Estimates from a network trained on simulations for possibly hypothetical materials (not first-principles results)

Formula & Functional & Remark & Electron barrier [eV] \\
\hline
1L-SnS/AuAl2(111) & ML-r2SCAN+rVV10 with HSE06 band edges & this method failed a lab check & 0.9 \\
1L-Bi2Se3/IrO2(110) & ML-r2SCAN+rVV10 with HSE06 band edges & this method failed a lab check & -0.2 \\
1L-SnO/As(0001) & ML-r2SCAN+rVV10 with HSE06 band edges & this method failed a lab check & 2.0 \\
1L-MoSe2/PdTe2 & ML-r2SCAN+rVV10 with HSE06 band edges & this method failed a lab check & 0.9 \\
monolayer Sb2Te3 on ZrSiTe & ML-r2SCAN+rVV10 with HSE06 band edges & this method failed a lab check & 0.4 \\
monolayer PdSe2 on Mo(110) & ML-r2SCAN+rVV10 with HSE06 band edges & this method failed a lab check & 1.1 \\
1L-SnSe/Sb(0001) & ML-r2SCAN+rVV10 with HSE06 band edges & this method failed a lab check & 0.9 \\
1L-WSSe (S side down)/IrO2(110) & ML-r2SCAN+rVV10 with HSE06 band edges & this method failed a lab check & 1.4 \\